Surrogate-model predictions

surrogate r2SCAN+rVV10 run on orthorhombic W2C(010)/hexagonal Be(10-10) stack finished: work of separation = 4.19 J m⁻²
surrogate r2SCAN+rVV10 run on rhombohedral Fe2O3(0001)/orthorhombic GeS(100) stack finished: work of separation = 0.84 J m⁻²